| Formula | Space group | Functional | Remark | d(log moment)/d(log volume) |
|---|---|---|---|---|
| triclinic CaCo3P4O12 | P1 | ML-r²SCAN+U | - | 0.01 |
| orthorhombic GdTi2O5 | Pmmn | ML-r²SCAN+U | - | 0.09 |
| tetragonal FeAgMg2 | P4/mmm | ML-r²SCAN | - | 0.62 |
| monoclinic Cu3Sb(PO4)4 | Pm | ML-r²SCAN+U | - | 0.02 |
| rhombohedral Dy2Mn17C3 | R-3m | ML-r²SCAN | 4f moments left out | 1.10 |
| monoclinic SrLa2CoO6 | C2/m | ML-r²SCAN+U | - | 0.55 |
| monoclinic Gd5O4(SO3)2Br3 | C2/m | ML-r²SCAN | - | 0.01 |
| tetragonal Mg2ZrNi | P4/nmm | ML-r²SCAN | - | 2.96 |